Compound; Space group; Case; Functional; Remark; (+1/0) CTL above the VBM [eV]
Hf3ZrS8; R-3m; Y on Zr's site; ML-r2SCAN+rVV10 with HSE06 band edges; further charges may be stable; 0.01
CsKMnCl4; P21/m; K on Mn's site; ML-HSE; further charges may be stable; 0.72
Ag1 Cu1 Sb1 Si1 Te4; I-4; rhodium dopant on a copper site; ML-r2SCAN+rVV10 with HSE06 band edges; further charges may be stable; 0.21
SiP2; Pbam; P vacancy; ML-HSE; further charges may be stable; 0.60